Predictions of a model fitted to DFT for known or invented materials

formula & symmetry & theory & result \\
\hline
Sr3ZnSiSe3O2 & P21 & ML-HSE06 & electronic permittivity 4.79 \\
Ba3Ta5O14F3 & P3m1 & ML-r2SCAN & electronic permittivity by r2SCAN 4.14 \\
LiAlO2 & C2/m & ML-r2SCAN & electronic permittivity 2.87 \\
Be3Nb2S3O14 & R3m & ML-r2SCAN & electronic permittivity 3.69 \\
CsSmSnSe3 & Cmcm & ML-HSE06 & electronic permittivity 6.24 \\
CaSe & Cmcm & ML-r²SCAN and r²SCAN+rVV10 & electronic permittivity 5.27 \\
Mg2SnGeN4 & I-4 & ML-r²SCANh & electronic permittivity 4.90 \\
LiTl2Sb3Te6 & C2/c & ML-r2SCAN & electronic permittivity by r2SCAN 24.7 \\